- ZrTe3(001)/YAlO3(001) interface: ML-r²SCAN+rVV10 with HSE06 band edges (remark: this method failed a lab check) electron Schottky barrier 5.02 eV
- Mo2N(101)/SiGe(110) interface: ML-r²SCAN+rVV10 with HSE06 band edges (remark: this method failed a lab check) electron Schottky barrier 0.84 eV
- Zr3Al3C5(0001)/CoO(100) interface: ML-r²SCAN+rVV10 with HSE06 band edges (remark: this method failed a lab check) electron Schottky barrier 1.90 eV
- Ir2P(100)/K2UO4(001) interface: ML-r²SCAN+rVV10 with HSE06 band edges (remark: this method failed a lab check) electron Schottky barrier 0.78 eV
- PdTe2(0001)/PtS2(0001) interface: ML-r²SCAN+rVV10 with HSE06 band edges (remark: this method failed a lab check) electron Schottky barrier 0.39 eV
- TbMg(110)/ZrSiO4(110) interface: ML-r²SCAN+rVV10 with HSE06 band edges (remark: this method failed a lab check; 4f levels left out) electron Schottky barrier 1.24 eV
- NbP(001)/SiC(110) [F-43m] interface: ML-r²SCAN+rVV10 with HSE06 band edges (remark: this method failed a lab check) electron Schottky barrier 0.67 eV
- Ag3Sn(100)/rhombohedral Al2O3(0001) interface: ML-r²SCAN+rVV10 with HSE06 band edges (remark: this method failed a lab check) electron Schottky barrier 4.92 eV
- CuAu3(111)/Mg2SiO4(010) interface: ML-r²SCAN+rVV10 with HSE06 band edges (remark: this method failed a lab check) electron Schottky barrier 3.41 eV
- TiB2(0001)/GeO(001) [P4/nmm] interface: ML-r²SCAN+rVV10 with HSE06 band edges (remark: this method failed a lab check) electron Schottky barrier 0.19 eV
- I4/mcm Mo5Si3(101) on P63/mmc WS2(0001): ML-r²SCAN+rVV10 with HSE06 band edges (remark: this method failed a lab check) electron Schottky barrier 0.61 eV
- TiW(100) [bcc (100)]/hexagonal CdS(10-10) interface: ML-r²SCAN+rVV10 with HSE06 band edges (remark: this method failed a lab check) electron Schottky barrier 0.15 eV
- ThP(100)/MgO(100) interface, lattice match 2: ML-r²SCAN+rVV10 with HSE06 band edges (remark: this method failed a lab check) electron Schottky barrier 2.58 eV
- Ccce AuSn4(110) on P21/c Ba3As14(001): ML-r²SCAN+rVV10 with HSE06 band edges (remark: this method failed a lab check) electron Schottky barrier 0.64 eV
- Ag(110)/ZnGeAs2(110) interface: ML-r²SCAN+rVV10 with HSE06 band edges (remark: this method failed a lab check) electron Schottky barrier 0.69 eV
- Mo2GaC(0001)/TeO3(0001) interface: ML-r²SCAN+rVV10 with HSE06 band edges (remark: this method failed a lab check) electron Schottky barrier -0.22 eV
- Pnma PdSi(011) on R-3c IrF3(01-12): ML-r²SCAN+rVV10 with HSE06 band edges (remark: this method failed a lab check) electron Schottky barrier 2.27 eV
- TaSe3(001)/SeO2(100) interface: ML-r²SCAN+rVV10 with HSE06 band edges (remark: this method failed a lab check) electron Schottky barrier 1.17 eV
- TiN(100)/LaCuO2(01-12) interface: ML-r²SCAN+rVV10 with HSE06 band edges (remark: this method failed a lab check) electron Schottky barrier 0.83 eV
- Ti2O(0001)/AlGaN2(010) [wurtzite (10-10)] interface: ML-r²SCAN+rVV10 with HSE06 band edges (remark: this method failed a lab check) electron Schottky barrier 1.68 eV
- P4/mmm CuAu(101) on F-43m DyNiSb(110): ML-r²SCAN+rVV10 with HSE06 band edges (remark: this method failed a lab check; 4f levels left out) electron Schottky barrier 0.17 eV
- ThN(100)/GaSb(110) interface: ML-r²SCAN+rVV10 with HSE06 band edges (remark: this method failed a lab check) electron Schottky barrier 0.67 eV
- hexagonal La(0001)/SiSe2(110) interface, lattice match 2: ML-r²SCAN+rVV10 with HSE06 band edges (remark: this method failed a lab check) electron Schottky barrier 0.64 eV
- Os(0001)/Sr4As2O(001) interface: ML-r²SCAN+rVV10 with HSE06 band edges (remark: this method failed a lab check) electron Schottky barrier 0.15 eV
- Rh(110)/CaB2O4(001) interface: ML-r²SCAN+rVV10 with HSE06 band edges (remark: this method failed a lab check) electron Schottky barrier 3.29 eV
- W2C(111)/rhombohedral LaAlO3(11-20) interface: ML-r²SCAN+rVV10 with HSE06 band edges (remark: this method failed a lab check) electron Schottky barrier 1.22 eV
- Rh(100)/Ca3Ti2O7(110) interface: ML-r²SCAN+rVV10 with HSE06 band edges (remark: this method failed a lab check) electron Schottky barrier 0.73 eV
- Pmmn Cu3Al(001) on P21/c La2SiO5(100): ML-r²SCAN+rVV10 with HSE06 band edges (remark: this method failed a lab check) electron Schottky barrier 2.41 eV
- YH2(111)/Cu3AsS4(010) interface: ML-r²SCAN+rVV10 with HSE06 band edges (remark: this method failed a lab check) electron Schottky barrier 0.38 eV
- Ru(10-10)/CaTiO3(010) interface, lattice match 4: ML-r²SCAN+rVV10 with HSE06 band edges (remark: this method failed a lab check) electron Schottky barrier 0.73 eV
- YZn(110)/BiOI(001) interface: ML-r²SCAN+rVV10 with HSE06 band edges (remark: this method failed a lab check) electron Schottky barrier -0.60 eV
- LaMg3(100)/hexagonal BN(0001) interface: ML-r²SCAN+rVV10 with HSE06 band edges (remark: this method failed a lab check) electron Schottky barrier 1.15 eV